Estimated by a model fitted to DFT

formula & functional & remark & work of separation [J/m²] \\
\hline
Nb$_{2}$O$_{5}$(110) covered by Pt(001) & ML-estimated r2SCAN+rVV10 & this method failed a lab check: a work of adhesion's change between two substrates & 1.13 \\
β-WP$_{2}$(021)/tetragonal CuGaS$_{2}$(101) interface & ML-estimated r2SCAN+rVV10 & this method failed a lab check: work of separation & 0.88 \\
Fm-3m La(100) on F-43m ZnTe(110) & ML-estimated r2SCAN+rVV10 & this method failed a lab check: work of separation & 1.74 \\
Pm-3m LuMg(110) on I-42m Cu2CdGeTe4(001) & ML-estimated r2SCAN+rVV10 & this method failed a lab check: work of separation & 1.95 \\
D03 Fe$_{3}$Al(100)/orthorhombic Ta$_{3}$N$_{5}$(001) interface & ML-estimated r2SCAN+rVV10 & this method failed a lab check: work of separation & 3.05 \\
cubic VN(100)/trigonal HfTe$_{2}$(0001) interface & ML-estimated r2SCAN+rVV10 & - & 0.7 \\
MoSi$_{2}$(001) covered by Y(0001) & ML-estimated r2SCAN+rVV10 & this method has passed no lab check, and failed one on pairs that react & 3.8 \\
P63/mmc Ti(0001) on Pm-3m Sr3BiN(110) & ML-estimated r2SCAN+rVV10 & this method failed a lab check: work of separation & 1.19 \\
monoclinic Ni$_{3}$Sn$_{4}$(001)/hexagonal PdTe(0001) interface & ML-estimated r2SCAN+rVV10 & - & 2.13 \\
I-42d MgGeP2(100) on Pnma SrCO3(001) & ML-estimated r2SCAN+rVV10 & - & 0.24 \\
cubic Sr$_{3}$SnO(100)/tetragonal ZnGa$_{2}$Te$_{4}$(001) interface & ML-estimated r2SCAN+rVV10 & this method failed a lab check: work of separation & 1.61 \\
R-3m Y2C(10-14) on P63/mmc Ti2InN(0001) & ML-estimated r2SCAN+rVV10 & - & 2.71 \\
Im-3m W(110) on P4/nmm ThOSe(001) & ML-estimated r2SCAN+rVV10 & this method failed a lab check: work of separation & 1.51 \\
Pnma PdGe(011) on Pnma ZrGe(001) & ML-estimated r2SCAN+rVV10 & - & 1.91 \\
tetragonal Ta$_{2}$Se(001)/cubic PbSe(110) interface & ML-estimated r2SCAN+rVV10 & this method failed a lab check: work of separation & 0.47 \\
orthorhombic FeAl$_{3}$Si$_{2}$(001)/tetragonal PrOCl(001) interface & ML-estimated r2SCAN+rVV10 & this method failed a lab check: work of separation & 0.64 \\
C15 NdPt$_{2}$(110)/TaN(10-11) [P-62m] interface & ML-estimated r2SCAN+rVV10 & - & 2.92 \\
TaN-terminated Ta$_{2}$N(10−11) covered by CuZn(110) & ML-estimated r2SCAN+rVV10 & this method has passed no lab check, and failed one on pairs that react & 2.5 \\
R-3m Pt3Te4(0001) on Pbam Ru5Si3(010) & ML-estimated r2SCAN+rVV10 & - & 1.54 \\
Im-3m V(100) on P-3m1 HfSe2(0001) & ML-estimated r2SCAN+rVV10 & this method failed a lab check: work of separation & 1.44 \\
cubic Fe(110)/cubic BeSe(100) interface & ML-estimated r2SCAN+rVV10 & this method failed a lab check: work of separation & 1.5 \\
Bi(0001) on Hf-ended HfB2(0001) (aluminium diboride structure) & ML-estimated r2SCAN+rVV10 & this method has passed no lab check, and failed one on pairs that react & 1.68 \\
orthorhombic HfSi$_{2}$(010)/cubic SrO(100) interface & ML-estimated r2SCAN+rVV10 & this method failed a lab check: work of separation & 2.44 \\
tetragonal TiAl(001)/C15 NdMg$_{2}$(100) interface & ML-estimated r2SCAN+rVV10 & - & 2.79 \\